Surrogate-model predictions for possibly hypothetical materials (not simulated directly)

formula, space group, functional, small-sphere absorption in water over the 700–1350 nm range [μm²/μm³]
hexagonal Ni12TaTi3, P-6m2, ML-DFT (r2SCAN), 1.89
tetragonal BiRuPd, P4/nmm, ML-DFT (r2SCAN), 3.89
Pd4CuGa8, Pmm2, ML-DFT (r2SCAN), 3.95
orthorhombic Al2Pt5Ti, Pbam, ML-DFT (r2SCAN), 3.58
ZnHf5Ni6, Immm, ML-DFT (r2SCAN), 7.58
rhombohedral AuRh4Mo3Cu2Hf6, R-3m, ML-DFT (r2SCAN), 4.22
monoclinic HfCa2YN4, Cm, ML-DFT (r2SCAN), 13.7
orthorhombic GaNi2Ba4, Cmmm, ML-DFT (r2SCAN), 7.89
tetragonal Mg16AlSi4Pd2, I-4m2, ML-DFT (r2SCAN), 3.67
tetragonal BiSnPd5, P4/mmm, ML-DFT (r2SCAN), 3.91
HfZr4Zn5, P4/mmm, ML-DFT (r2SCAN), 4.05
trigonal Ag4Zr8CN3, P-3m1, ML-DFT (r2SCAN), 5.58
cubic BiFeCo2, Fm-3m, ML-DFT (r2SCAN), 4.36
monoclinic Pt2Cd2Zr2SN, C2, ML-DFT (r2SCAN), 6.07
tetragonal AlGaRu2Ge, I4_1/amd, ML-DFT (r2SCAN), 3.70
hexagonal In3Rh2La3, P-62m, ML-DFT (r2SCAN), 5.04
hexagonal Ca6BaGe4, P-6m2, ML-DFT (r2SCAN), 2.73
Tb3Au3Ga8, Immm, ML-DFT (r2SCAN), 3.37
orthorhombic Ga3Rh2PdSr2, Amm2, ML-DFT (r2SCAN), 5.75
monoclinic Fe3V5BaAs8, Cm, ML-DFT (r2SCAN), 4.39
monoclinic Ag7Sr3Sb4, C2/m, ML-DFT (r2SCAN), 4.09
cubic Rh7Ge, Fm-3m, ML-DFT (r2SCAN), 1.99
rhombohedral ZnNi2Sc4, R-3m, ML-DFT (r2SCAN), 8.14
hexagonal Ni3Co3Mo2, P-6m2, ML-DFT (r2SCAN), 2.43
rhombohedral Sn2Hf5C3, R-3m, ML-DFT (r2SCAN), 6.13
SrRh3, Pmmn, ML-DFT (r2SCAN), 3.58
Nd3Y4Pt3, P63mc, ML-DFT (r2SCAN), 5.35
orthorhombic ordered PdSn0.5Ge0.5, Pmn2_1, ML-DFT (r2SCAN), 5.09
monoclinic In7Zn4MgSr12, P2/m, ML-DFT (r2SCAN), 6.41
CrV4Ru5, P4/mmm, ML-DFT (r2SCAN), 3.45
hexagonal GaCo4C3, P6_3/mmc, ML-DFT (r2SCAN), 4.05
tetragonal Pd4CaB4, P4_2/n, ML-DFT (r2SCAN), 6.14